Rough figures, taken from calculations and perturbed at random

According to approximate HSE06, a nearest-neighbor pair of N substituting for O and La substituting for Hf in HfO2 [Pca21] (remark: La_Hf–N_O(+4) has rearranged away from the named sites; La_Hf–N_O(+4) may not be converged; the host may rearrange around N_O(+5); N_O(+5) may not be converged) has a binding energy (positive if they attract) (La_Hf(-1) + N_O(+5) → La_Hf–N_O(+4)) of 1.61 eV.
At the approximate HSE06 level, one H atom in an interstitial position immediately neighbouring Mg occupying one Si site in 4H-SiC shows a thermodynamic charge transition level (0/-1) from the valence band of 0.52 eV.